- SiO2-HfO2-WO3 glass (molar ratio 47:31:22): ML-DFT-r2SCAN (remark: a learned potential made the glass) static dielectric constant 7.5
- amorphous Ni98Zr2 oxide: ML-DFT-r2SCAN (remark: a learned potential made the glass) static dielectric constant 12.8
- Si0.9H0.1 glass (ρ = 2.249 g/cm³): ML-DFT-r2SCAN (remark: a learned potential made the glass) static dielectric constant 15.5
- Al0.49Si0.43Ba0.08O1.26N0.28 glass: ML-DFT-r2SCAN (remark: a learned potential made the glass) static dielectric constant 7.7
- S43Zr31Se17As9 glass: ML-DFT-r2SCAN (remark: a learned potential made the glass) static dielectric constant 20.0
- HfO2-ZnO-Lu2O3 glass (molar ratio 50.5:41.9:7.5): ML-DFT-r2SCAN (remark: a learned potential made the glass) static dielectric constant 17.0
- Sc52As35Ge13 glass: ML-DFT-r2SCAN (remark: a learned potential made the glass) static dielectric constant 18.5
- Sr0.6Ge0.4O0.55N0.57 glass: ML-DFT-r2SCAN (remark: a learned potential made the glass) static dielectric constant 13.8
- Hf0.77Al0.23O0.77N0.74 glass: ML-DFT-r2SCAN (remark: a learned potential made the glass) static dielectric constant 21.6
- SiO2-doped HfO2 glass (20 mol% SiO2): ML-DFT-r2SCAN (remark: a learned potential made the glass) static dielectric constant 15.1
- amorphous Bi23In25Se52: ML-DFT-r2SCAN (remark: a learned potential made the glass) static dielectric constant 27.1
- amorphous Sn75In14As11 oxide: ML-DFT-r2SCAN (remark: a learned potential made the glass) static dielectric constant 14.4